Estimates, from a fitted model

Columns: ML-estimated band gap energy [electron-volts]; ML-estimated bulk modulus [GPa]; ML-estimated indentation hardness [GPa]; ML-estimated Debye temperature [K]; ML-estimated thermal expansion coefficient [10⁻⁶/K]
Si₀.₀₁₂In₀.₉₈₈As: 0.45 59 3.9 243 4.9
Cs3.85Ag0.15PbI6: 3.2 9.8 0.42 97.5 38.4
cobalt iron niobium oxide (Co₀.₉₅Fe₀.₀₅Nb₂O₆): 2.4 169 7.8 496 7.8
bismuth barium selenide (Bi₄Ba₇Se₁₃): 1.0 39.1 1.1 184 16.0
I-42d Ag0.93InZn0.07Se2: 1.3 45.6 1.4 171 5.4
Cu4Ge0.2Sn0.8S4: 1.2 63 2.5 270 12.6
VCuS2: 0.73 96 3.4 325 12.8
P1̄ C₁₂H₈Br₂HgO₆: 3.2 12.4 1.6 208 28.5
B0.8In0.2P: 1.9 138 18 655 4.2
Ag₀.₉₇Cu₀.₀₃InSnS₄: 1.5 60 2.4 231 10.8
SrS0.3Se0.7: 3.8 49.2 2.0 275 14.3
yttrium bismuth sulfide (Y₁.₅₆Bi₀.₄₄S₃): 1.6 65 3.0 286 12.2
CaBr₁.₉₄Cl₀.₀₆: 6.7 19.6 0.47 179 25.9
In₂NiS₃Sb₂Se₄: 1.1 35.9 1.4 198 13.3
BiMgO₅P: 4.0 82 5.4 407 9.0
cesium bismuth telluride (CsBiTe₂): 0.54 26.2 0.79 145 22.5